Crystal, Symmetry, Functional, Estimated smallest direct gap [eV]
InAlCO, R-3m, ML-r2SCAN meta-GGA, 1.05
cubic nickel(II) perrhenate, P2₁3, ML-r2SCAN+U+rVV10, 4.08
trigonal LuAgTe₂, P3m1, ML-r2SCANh, 2.54
Zn3Te2S, Cc, ML-HSE06 hybrid DFT, 2.29